Machine-learning estimates, not calculations

Within ML-HSE06, Hf migration by the vacancy mechanism in ZnTe (F-43m) (zinc-blende, on Zn's site, paired with a vacancy of Zn, charge 0) is found to have a migration barrier of 1.49 eV.
Diffusion of interstitial B in α-quartz germanium(IV) oxide (1+ charge state) was studied in ML-estimated r2SCAN, where its migration barrier equals 1.69 eV.
Within estimated r2SCAN, diffusion of interstitial vanadium in monoclinic zirconium(IV) oxide (neutral charge state) is found to have a migration barrier of 2.51 eV.
Cl migration by the interstitial mechanism in Si (Fd-3m) (diamond-cubic, charge -1) was studied in ML-predicted r2SCAN, where its migration barrier equals 1.29 eV.